Cu$_{2}$MgY$_{2}$ (101) (P4/mbm, No. 127)
functional: ML-DFT-r2SCAN
specific surface energy: 1.21 J/m2